Surrogate-model predictions for known or invented materials

ML-r2SCAN on a learned potential's paths run on Ba-Pd-Ru compound BaPd2Ru4 (space group Immm), ruthenium vacancy hopping, path: the easiest finished: migration barrier = 1.69 eV
ML-r2SCAN+rVV10 run on arsenene monolayer in contact with Pb(111) finished: unrelaxed work of separation = 0.41 J/m²
ML-r2SCAN+rVV10 with HSE06 band edges run on MoSe2 monolayer in contact with Pd(111) (remark: this method failed a lab check) finished: electron barrier = 1.01 eV
ML-r2SCAN run on Pb2HfO6 (space group Pbcn), Hf and Pb on each other's sites, charge: 0 finished: energy to exchange two nearby atoms = 0.20 eV